Surrogate-model predictions

Interstitially diffusing As carrying total charge 0 in SiC in P63mc (4H) was studied in surrogate r2SCAN, where its migration barrier equals 1.67 eV.
Within ML-predicted HSE06, Cd_i^+1 in C (diamond-cubic) is found to have a migration barrier of 2.34 eV.
Within ML-predicted HSE06, diffusing Cr interstitials with charge +3 in GeO2 (rutile) is found to have a long-range migration barrier of 1.49 eV.
Within ML-estimated HSE06, Si in interstitial configuration with charge -1 in BAs (zinc-blende) is found to have a migration barrier of 1.37 eV.
Within ML-estimated r2SCAN, mobile interstitial Fe [+1] in zinc-blende ZnTe is found to have a migration energy of 0.4 eV.
Mobile interstitial Hf in the +1 charge state in zinc-blende GaP was studied in surrogate r2SCAN, where its migration enthalpy equals 1.91 eV.
Diffusing Na interstitials carrying total charge +1 in MgO in Fm-3m (rock-salt) was studied in ML-predicted r2SCAN, where its migration barrier equals 1.12 eV.
Within estimated HSE06, interstitial Mn atoms, q = +3 in Ge (diamond-cubic) is found to have a migration energy of 0.66 eV.